formula; space group; case; theory; remark; result
magnesium rhodium copper phosphide Mg₄RhCu₆P₆; Im3̄m, #229; -; ML-r²SCAN; -; compression modulus 116 GPa
barium strontium uranium oxide Ba₃SrU₂O₉; C2, #5; -; ML-r²SCAN; without LO-TO splitting; highest optical phonon frequency at Γ 701 1/cm
Bi₂Se₃O₁₀(TeO₃)₂; C2/c, #15; -; ML-r²SCAN; -; electronic contribution to the dielectric constant 4.0
Ba-Au compound Ba₃Au; P6₃/mcm, #193; -; ML-r²SCAN; -; shear modulus 6 GPa
barium yttrium scandium telluride BaYScTe₄; Pnma, #62; interstitial Sc diffusion, ion charge: 1, path: the easiest; ML-r2SCAN on a learned potential's paths; -; diffusion barrier 1.2 eV
barium beryllium sulfide BaBe₂S₃; Immm, #71; -; ML-r²SCAN; -; total (electronic + ionic) dielectric constant 13
amorphous Si93B7 oxide; -; -; ML-r²SCAN; a learned potential made the glass; static dielectric constant ε0 3.7
Ca₂SiO₄; P2₁/c, #14; neutral Si vacancy defect (Vac_Si), Si-rich regime; ML-r²SCAN; -; E_form 12.5 eV
GaP(001)/Nb₃Ir interface; -; -; ML-r2SCAN with HSE06 band edges; this method failed a lab check; electron barrier height 1.1 eV
Si₀.₉₃La₀.₀₇O₁.₀₈₇N₀.₅₈₅ glass; -; -; ML-r2SCAN+rVV10; a learned potential made the glass; modulus of elasticity 120 GPa
yttrium niobium oxide YNb₃O₉; P2₁/m, #11; (102̄) face; ML-r2SCAN+rVV10; -; valence band maximum below the vacuum level 7.3 eV
GeSO₄; Pnma, #62; (100) face; ML-r2SCAN+rVV10; -; valence band maximum below the vacuum level 8.5 eV
Pr₂Th₂Al₂CuNi; P4mm, #99; -; ML-r²SCAN; -; shear modulus 30 GPa
orthorhombic Cu₃Sn(001) on tetragonal Mo₂N(001); -; -; ML-r2SCAN+rVV10; this method failed a lab check; ideal work of separation 2.3 J m-2
Fe-Co-Ni compound Fe₅Co₂Ni; I4/mmm, #139; -; ML-r²SCAN; -; predicted energy band gap 0.0 eV
hexagonal AuSn(101̄1) on cubic Th(111); -; -; ML-r2SCAN+rVV10; this method failed a lab check; ideal work of separation 2.7 J m-2